Approximate values from a learned model for real and hypothetical materials:

ML-r2SCAN gives BaErFe6P5Zn (space group #10) a shear modulus of 51 GPa.